At the ML-r2SCAN+rVV10 level, La₅ScSe₆ in No. 12 shows a predicted energy gap of 0.00 eV.
At the ML-r2SCAN meta-GGA level, RuSrY₃ in No. 194 shows a K0 of 37.1 GPa.
According to ML-r2SCAN+rVV10, a film of Ag(100) (Fm-3m) on GeSe(100) (Pnma) (remark: this method failed a lab check) has a work of separation of 0.91 J m⁻².
According to ML-r2SCAN+rVV10, a film of Ru₅Si₃(110) (Pbam) on C(111) (Fd-3m) (remark: this method failed a lab check) has a work of separation of 5.53 J m⁻².
At the ML-r2SCAN+rVV10 level, CaO₄Y₂(0001) surface in No. 166 (from the bulk band edges) shows an ionization energy of 6.06 eV.
At the ML-r2SCANh level, HfO₁₂Tl₂W₃ in No. 166 shows a static dielectric constant κ of 46.4.
At the ML-r2SCAN+rVV10 with HSE06 band edges level, CuAu(101)/MgO(001) shows an electron barrier height of 4.05 eV.
At the ML-r2SCAN meta-GGA level, ZrRu2 in P63/mmc shows a ρ(300 K) of 120 μΩ cm.